Surrogate-model predictions for materials that may not exist:

| Crystal | Symmetry | System | Theory | Work function [eV] |
|---|---|---|---|---|
| LaCa2CuZn2Si3 | Cmcm | (011) surface | ML-DFT-LDA | 3.76 |